Estimates for ideal, clean interfaces

1. P63/mmc CrSb(10-10) on Cmcm BaPdS2(110): ML-estimated r2SCAN+rVV10 (remark: this method failed a lab check: work of separation) work of separation 0.79 J m-2
2. cubic NdB$_6$(111) on a cubic LaSe(100) substrate: ML-estimated r2SCAN+rVV10 work of separation 1.21 J m-2
3. cubic CdTe(111)A on an antifluorite Be$_2$C(111) substrate: ML-estimated r2SCAN+rVV10 work of separation 0.4 J m-2
4. Im-3m W(110) on Pm-3m MgAu(111): ML-estimated r2SCAN+rVV10 work of separation 3.09 J m-2
5. F-43m BeSe(110) on Pna21 ZnSiN2(010): ML-estimated r2SCAN+rVV10 work of separation 0.78 J m-2
6. rutile RuO$_2$(100) on a B2 YAg(110) substrate: ML-estimated r2SCAN+rVV10 work of separation 3.7 J m-2
7. oP$_{10}$-CrB$_4$(100) on a tetragonal NbPd$_3$(001) substrate: ML-estimated r2SCAN+rVV10 work of separation 5.89 J m-2
8. P6422 TaSi2(0001) on R-3c TeO3(0001): ML-estimated r2SCAN+rVV10 (remark: this method failed a lab check: work of separation) work of separation 5.24 J m-2
9. hexagonal Ru(10-10) on a chalcopyrite CaGeN$_2$(100) substrate: ML-estimated r2SCAN+rVV10 (remark: this method failed a lab check: work of separation) work of separation 3.59 J m-2
10. ReB$_2$(11−20) (rhenium diboride structure)–Pd(111) interface: ML-estimated r2SCAN+rVV10 (remark: this method has passed no lab check, and failed one on pairs that react) work of separation 4.6 J m-2
11. hexagonal Pd$_2$Si(11-21) on a rhombohedral La$_4$Ti$_3$O$_{12}$(01-12) substrate: ML-estimated r2SCAN+rVV10 (remark: this method failed a lab check: work of separation) work of separation 1.35 J m-2
12. α-MoGe$_2$(101) on a cubic YZn(100) substrate: ML-estimated r2SCAN+rVV10 work of separation 3.44 J m-2